Estimates for ideal, clean interfaces

Mo3Si(100) with a Pt(111) overlayer | ML-estimated r²SCAN+rVV10 | separation work: 4.9 J m⁻²
Ni(111)/orthorhombic perovskite-type YAlO3(100) | ML-estimated r²SCAN+rVV10 (remark: this method failed a lab check: a work of adhesion's change between two substrates) | ideal work of separation (W_sep): 1.5 J m⁻²
Pm-3m VRh3(100) on Pnnm NiSb2(010) | ML-estimated r²SCAN+rVV10 | separation work: 3.2 J m⁻²
Rb2PtCl6(111) with a Nb2Se(100) overlayer | ML-estimated r²SCAN+rVV10 (remark: this method failed a lab check: work of separation) | separation work: 0.9 J m⁻²
Hf(0001) with a PdAs2(100) overlayer | ML-estimated r²SCAN+rVV10 | separation work: 3.6 J m⁻²
Ir2Si(010) with an Al(100) overlayer | ML-estimated r²SCAN+rVV10 | separation work: 4 J m⁻²
YPtSb(110) with a TiSe(10-10) overlayer | ML-estimated r²SCAN+rVV10 (remark: this method failed a lab check: work of separation) | separation work: 1.6 J m⁻²
Nb3Se4(11-20) with a Hf3Al3C5(0001) overlayer | ML-estimated r²SCAN+rVV10 | separation work: 1.4 J m⁻²
RbI(110) with a FeRh(110) overlayer | ML-estimated r²SCAN+rVV10 (remark: this method failed a lab check: work of separation) | separation work: 0.5 J m⁻²
NdTe(100) with a TaSb2(20-1) overlayer | ML-estimated r²SCAN+rVV10 | separation work: 1.2 J m⁻²
Hf2Ge(211) with a Ti3B4(001) overlayer | ML-estimated r²SCAN+rVV10 | separation work: 3.2 J m⁻²
P63/mmc BN(0001) on R3m KNO3(11-20) | ML-estimated r²SCAN+rVV10 | separation work: 0.3 J m⁻²
Bi4Se3(0001) with a Nb3Pt(100) overlayer | ML-estimated r²SCAN+rVV10 | separation work: 2.7 J m⁻²
BaMoO4(001) with a BaSnO3(110) overlayer | ML-estimated r²SCAN+rVV10 | separation work: 1.1 J m⁻²
Cd(10-11) with a CuAl2(211) overlayer | ML-estimated r²SCAN+rVV10 | separation work: 1.7 J m⁻²
Sc(0001) on PbWO4(001) (scheelite structure) | ML-estimated r²SCAN+rVV10 (remark: this method failed a lab check: a work of adhesion's change between two substrates) | ideal work of separation (W_sep): 2.7 J m⁻²
RbLaS2(0001) with a NiSb(0001) overlayer | ML-estimated r²SCAN+rVV10 (remark: this method failed a lab check: work of separation) | separation work: 0.2 J m⁻²
rhombohedral CuAlO2(11-20) with a SiTe2(0001) overlayer | ML-estimated r²SCAN+rVV10 (remark: this method failed a lab check: work of separation) | separation work: 0.5 J m⁻²
TlBiTe2(01-12) with an AgI(111)A overlayer | ML-estimated r²SCAN+rVV10 | separation work: 0.7 J m⁻²
Cu3TaSe4(100) with an YGe3(010) overlayer | ML-estimated r²SCAN+rVV10 (remark: this method failed a lab check: work of separation) | separation work: 1.7 J m⁻²
Im-3m Cr(100) on C2/m TiO(20-1) | ML-estimated r²SCAN+rVV10 | separation work: 3.5 J m⁻²
Rh(111) on Sr-ended SrZrO3(101) (orthorhombic perovskite structure) | ML-estimated r²SCAN+rVV10 (remark: this method failed a lab check: a work of adhesion's change between two substrates) | ideal work of separation (W_sep): 1.2 J m⁻²
Ba2BiSbO6(11-20) with an AlInAs2(100) [zincblende (110)] overlayer | ML-estimated r²SCAN+rVV10 | separation work: 1.6 J m⁻²
MoP(10-10) with a Ni3Si(100) overlayer | ML-estimated r²SCAN+rVV10 | separation work: 4.8 J m⁻²